Zn₃CuSc₂ in No. 25; ML-r²SCAN; bulk modulus: 90 GPa
InY₃N₄ in No. 139; ML-r²SCAN; estimated band gap: 1.22 eV
bismuth sulfide in No. 62, Ni at an interstitial site; an ML model of the study of a defect (r2SCAN+rVV10, against HSE06's band edges) (remark: further charges may be stable); defect's formation energy in mid-gap, under the growth that favours it: 0.24 eV
PbIn₈(411) surface in No. 139; ML-r²SCAN; work function: 3.94 eV